* Mg$_2$ZnS$_3$ (magnesium zinc sulfide) (Cmc2$_1$, orthorhombic): ML-r2SCAN and r2SCAN+rVV10 electronic dielectric constant 4.22
* Ag$_4$PdPtS$_4$ (silver palladium platinum sulfide) (Cm, monoclinic): ML-r2SCAN high-frequency dielectric constant ε$_∞$ (r2SCAN) 12.8
* AsBSi$_2$ (Pna2$_1$, orthorhombic): ML-r2SCAN high-frequency dielectric constant ε$_∞$ (r2SCAN) 12.0
* Na2Li5Mg3Cl13 (C2): ML-r2SCAN high-frequency dielectric constant ε$_∞$ (r2SCAN) 2.71